Surrogate-model predictions

| formula | symmetry | system | method | result |
|---|---|---|---|---|
| h-boron nitride | - | Ca-Cu pair (Ca_B–Cu_i) | surrogate DFT-HSE06 | E_bind (positive = bound) for (Ca_B-Cu_i)^2+ from Ca_B^+ + Cu_i^+ 1.06 eV |
| zinc blende gallium arsenide | - | F-Na pair (F_As–Na_i) | surrogate DFT-HSE06 | E_bind (positive = bound) for (F_As-Na_i)^3+ from F_As^2+ + Na_i^+ -0.39 eV |
| C | Fd-3m | Sn on C's site next to interstitial Cu | surrogate DFT-HSE06 | E_bind (positive = bound) for (Sn_C-Cu_i)^- from Sn_C^0 + Cu_i^- 0.58 eV |
| monoclinic hafnium oxide | #14 | Cu-Cu pair (Cu_i–Cu_i) | ML-predicted DFT-HSE06 | E_bind (positive = bound) for neutral defects 1.31 eV |
| rutile titanium dioxide | #136 | P-Sc pair (PTi–ScTi) | ML-predicted DFT-HSE06 | E_bind (positive = bound) for neutral defects 2.96 eV |
| cubic Y2O3 | Ia-3 | Mn on Y's site next to Zn on Y's site | ML-DFT-HSE06 | E_bind (positive = bound) for (Mn_Y-Zn_Y)^- from Mn_Y^0 + Zn_Y^- 0.41 eV |
| alpha-quartz germanium dioxide | #152 | Br-Cu pair (BrO–CuGe) | surrogate DFT-HSE06 | E_bind (positive = bound) for (Br_O-Cu_Ge)^0 from Br_O^+ + Cu_Ge^- 2.38 eV |
| diamond cubic silicon | #227 | N-Sc pair (NSi–ScSi) | estimated DFT-HSE06 | E_bind (positive = bound) for (N_Si-Sc_Si)^- from N_Si^0 + Sc_Si^- 1.45 eV |
| zinc-blende InP | F-43m | As on In's site next to interstitial vanadium (V, which isn't a vacancy) | ML-DFT-HSE06 | E_bind (positive = bound) for (As_In-vanadium_i)^3+ from As_In^+ + vanadium_i^2+ 0.46 eV |
| β-Si3N4 | P63/m | C on Si's site next to Mg on Si's site | ML-predicted DFT-HSE06 | E_bind (positive = bound) for (C_Si-Mg_Si)^+ from C_Si^+ + Mg_Si^0 1.54 eV |
| wurtzite AlN | P63mc | Sr on Al's site next to interstitial Cl | estimated DFT-HSE06 | E_bind (positive = bound) for (Sr_Al-Cl_i)^+ from Sr_Al^0 + Cl_i^+ 0.81 eV |
| alpha-Al2O3 | R-3c | C on Al's site next to interstitial Be | ML-predicted DFT-HSE06 | E_bind (positive = bound) for (C_Al-Be_i)^- from C_Al^- + Be_i^0 4.95 eV |
| wurtzite zinc oxide | #186 | Sb-Se pair (SbZn–SeO) | estimated DFT-HSE06 | E_bind (positive = bound) for E_F at the CBM 0.17 eV |
| 4H-silicon carbide | - | I-N pair (I_C–N_i) | ML-DFT-HSE06 | E_bind (positive = bound) for (I_C-N_i)^- from I_C^0 + N_i^- 0.74 eV |
| monoclinic ZrO2 | P21/c | N on O's site next to interstitial Na | estimated DFT-HSE06 | E_bind (positive = bound) for (N_O-Na_i)^3+ from N_O^2+ + Na_i^+ -0.28 eV |
| wurtzite gallium nitride | #186 | Br-Cr pair (Br_N–Cr_i) | estimated DFT-HSE06 | E_bind (positive = bound) for (Br_N-Cr_i)^3+ from Br_N^2+ + Cr_i^+ -1 eV |
| MgO | Fm-3m | C on Mg's site next to interstitial vanadium (V, which isn't a vacancy) | surrogate DFT-HSE06 | E_bind (positive = bound) for (C_Mg-vanadium_i)^2- from C_Mg^2- + vanadium_i^0 4.6 eV |
| monoclinic gallium oxide | - | Sn-C pair (Sn_Ga–C_i) | ML-predicted DFT-HSE06 | E_bind (positive = bound) for (Sn_Ga-C_i)^2+ from Sn_Ga^+ + C_i^+ -0.55 eV |
| diamond-cubic Ge | Fd-3m | Zn on Ge's site next to interstitial Be | ML-estimated DFT-HSE06 | E_bind (positive = bound) for (Zn_Ge-Be_i)^0 from Zn_Ge^2- + Be_i^2+ 1.58 eV |
| alpha-quartz silica | #154 | B-vacancy pair (BSi–VSi) | estimated DFT-HSE06 | E_bind (positive = bound) for neutral defects 1.58 eV |
| InGaZnO4 | P2/m | F on O's site next to Nb on Zn's site, an ordered alloy | ML-DFT-HSE06 | E_bind (positive = bound) for (F_O-Nb_Zn)^3+ from F_O^+ + Nb_Zn^2+ -0.7 eV |
| 2H-tungsten diselenide | - | Cl-Li pair (Cl_i–Li_i) | ML-predicted DFT-HSE06 | E_bind (positive = bound) for neutral defects 0.77 eV |
| bixbyite indium oxide | #206 | Na-F pair (Na_In–F_i) | estimated DFT-HSE06 | E_bind (positive = bound) for (Na_In-F_i)^3- from Na_In^2- + F_i^- -0.39 eV |
| hexagonal La2O3 | P-3m1 | Ag on La's site next to Cl on O's site | ML-estimated DFT-HSE06 | E_bind (positive = bound) for (Ag_La-Cl_O)^2- from Ag_La^2- + Cl_O^0 1.22 eV |